| Compound | Symmetry | Functional | Result |
|---|---|---|---|
| Na$_{2}$WCl$_{6}$ | Fm$\bar{3}$m | ML-r2SCAN+U+rVV10 | predicted E$_{gap}$ with SO coupling 1.35 eV |
| GdY$_{2}$Pd$_{2}$C | I4/mmm | ML-DFT-r2SCAN | min. plasma freq. 2.79 eV |